C₁₆H₂₀MnN₆O₈ (P1̄) was studied in ML-r2SCAN+rVV10, where its spacing of the two lowest conduction bands in the spin channel of the CBM equals 0.11 eV.
Within ML-r2SCAN meta-GGA, Ba3 Ir1 O6 (P4/mnc) is found to have a spacing of the two lowest conduction bands in the spin channel of the CBM of 0.07 eV.